Estimated by a model fitted to DFT

{"compound": "film of WC-type ZrTe(101̄0) on tetragonal TiH₂(101)", "method": "estimated r2SCAN+rVV10", "W_sep [J/m²]": 0.71}
{"compound": "NiGe(011) covered by TiN(001)", "method": "estimated r2SCAN+rVV10", "remark": "this method has passed no lab check, and failed one on pairs that react", "W_sep [J/m²]": 1.47}
{"compound": "film of cubic HoTl(111) on tetragonal CoPt(001)", "method": "estimated r2SCAN+rVV10", "W_sep [J/m²]": 3.71}
{"compound": "P6/mmm LaGa2(0001) on Pnma SrV2O6(100)", "method": "estimated r2SCAN+rVV10", "remark": "this method failed a lab check: work of separation", "W_sep [J/m²]": 2.12}
{"compound": "film of rhombohedral TlErS₂(0001) on rhombohedral MgAl₂Se₄(0001)", "method": "estimated r2SCAN+rVV10", "W_sep [J/m²]": 0.17}
{"compound": "film of tetragonal CuInS₂(101) on monoclinic ZnSiO₃(110)", "method": "estimated r2SCAN+rVV10", "W_sep [J/m²]": 0.77}
{"compound": "P21/m Pt6Si5(001) on Pbcn FeAl3Si2(001)", "method": "estimated r2SCAN+rVV10", "W_sep [J/m²]": 3.52}
{"compound": "Fm-3m TbAs(100) on Im-3m W(100)", "method": "estimated r2SCAN+rVV10", "W_sep [J/m²]": 2.77}
{"compound": "I41/amd BaCu2O2(100) on P3121 GeO2(10-10)", "method": "estimated r2SCAN+rVV10", "W_sep [J/m²]": 1.61}
{"compound": "Pnma Ni2Si(001) on P63/mmc Be(0001)", "method": "estimated r2SCAN+rVV10", "W_sep [J/m²]": 3.28}
{"compound": "P63/mmc V2AlC(10-10) on P42/mnm CrO2(110)", "method": "estimated r2SCAN+rVV10", "W_sep [J/m²]": 2.79}
{"compound": "film of trigonal NiTe₂(0001) on orthorhombic GdAlO₃(110)", "method": "estimated r2SCAN+rVV10", "remark": "this method failed a lab check: work of separation", "W_sep [J/m²]": 0.36}
{"compound": "YAlO₃(010) covered by Os(0001)", "method": "estimated r2SCAN+rVV10", "remark": "this method failed a lab check: a work of adhesion's change between two substrates", "W_sep [J/m²]": 2.16}
{"compound": "Pm-3m Sc3InN(110) on F-43m CuI(110)", "method": "estimated r2SCAN+rVV10", "remark": "this method failed a lab check: work of separation", "W_sep [J/m²]": 1.69}
{"compound": "F-43m NbRuSb(100) on F-43m CuI(100)", "method": "estimated r2SCAN+rVV10", "W_sep [J/m²]": 1.2}
{"compound": "film of hexagonal Ru(0001) on rhombohedral InF₃(0001)", "method": "estimated r2SCAN+rVV10", "remark": "this method failed a lab check: work of separation", "W_sep [J/m²]": 1.11}
{"compound": "film of body-centered cubic Nb(110) on orthorhombic PrScO₃(100)", "method": "estimated r2SCAN+rVV10", "remark": "this method failed a lab check: work of separation", "W_sep [J/m²]": 2.1}
{"compound": "film of cubic LaPd₃(111) on CaF2-type NiSi₂(111)", "method": "estimated r2SCAN+rVV10", "W_sep [J/m²]": 2.52}
{"compound": "Fddd TiSi2(111) on Pmn21 Cu2MgSiS4(010)", "method": "estimated r2SCAN+rVV10", "remark": "this method failed a lab check: work of separation", "W_sep [J/m²]": 0.79}
{"compound": "film of AlB2-type YbSi₂(101̄1) on cubic YMg(100)", "method": "estimated r2SCAN+rVV10", "W_sep [J/m²]": 2.41}
{"compound": "film of trigonal Mg₃Sb₂(101̄1) on monoclinic BiSe₂(101̄)", "method": "estimated r2SCAN+rVV10", "W_sep [J/m²]": 0.77}
{"compound": "film of hexagonal LaCu₂(101̄1) on cubic LaMg(110)", "method": "estimated r2SCAN+rVV10", "W_sep [J/m²]": 1.85}
{"compound": "film of 3C-Ag(110) on cubic SrZrO₃(100)", "method": "estimated r2SCAN+rVV10", "remark": "this method failed a lab check: work of separation", "W_sep [J/m²]": 1.12}
{"compound": "film of hexagonal Cd(101̄0) on tetragonal AgGaS₂(103)", "method": "estimated r2SCAN+rVV10", "remark": "this method failed a lab check: work of separation", "W_sep [J/m²]": 0.9}
{"compound": "film of cubic CoCr₂O₄(110) on tetragonal SrS₂(112)", "method": "estimated r2SCAN+rVV10", "W_sep [J/m²]": 1.39}
{"compound": "film of hexagonal Mo₂GaC(0001) on trigonal SrGeTeO₆(112̄0)", "method": "estimated r2SCAN+rVV10", "remark": "this method failed a lab check: work of separation", "W_sep [J/m²]": 3.28}
{"compound": "film of orthorhombic TlF(001) on cubic perovskite KMgH₃(110)", "method": "estimated r2SCAN+rVV10", "W_sep [J/m²]": 0.75}
{"compound": "film of cubic MgAu(111) on cubic MgPd(110)", "method": "estimated r2SCAN+rVV10", "W_sep [J/m²]": 2.1}
{"compound": "film of cubic LaPt₂(110) on cubic CoSi₂(110)", "method": "estimated r2SCAN+rVV10", "W_sep [J/m²]": 3.25}
{"compound": "film of L12 ScRh₃(111) on monoclinic Pt₃Si(111̄)", "method": "estimated r2SCAN+rVV10", "W_sep [J/m²]": 4.42}
{"compound": "Immm V3B4(001) on Pm-3m ScAl3(111)", "method": "estimated r2SCAN+rVV10", "W_sep [J/m²]": 3.82}
{"compound": "P63/mmc Ti(0001) on F-43m ZnSe(110)", "method": "estimated r2SCAN+rVV10", "remark": "this method failed a lab check: work of separation", "W_sep [J/m²]": 2.32}